Estimated by a model fitted to DFT

We ran ML-HSE06 on a complex of Ta on the Hf site and interstitial Li in monoclinic HfO2 and found that its binding energy with pair and constituents neutral is 0.82 eV.

When an In atom occupying a C site beside Bi substituting for C in 4H-SiC is calculated with estimated HSE06, the E_B (neutral) is 1.79 eV.

We ran ML-r2SCAN on interstitial Hf atoms carrying total charge +4 in ZrO2 (tetragonal) and found that its kinetic barrier to long-range diffusion is 2.4 eV.

When a complex of an interstitial O atom and Nb on the Al sublattice at nearest-neighbour separation in α-Al2O3 is calculated with estimated HSE06, the pair binding energy for a Fermi level at mid-gap is 2.54 eV.

When one Pd atom in place of a host Si atom immediately neighbouring the Se-on-Si substitution in silicon is calculated with ML-HSE06, the binding energy (positive if they attract) (Pd_Si(0) + Se_Si(+2) → Pd_Si–Se_Si(+2)) is 1.06 eV.

We ran estimated HSE06 on the Cd_Ga-Co_i pair in beta-Ga2O3 and found that its defect-pair binding energy for Cd_Ga(-1) + Co_i(+1) → Cd_Ga–Co_i(0) is 0.62 eV.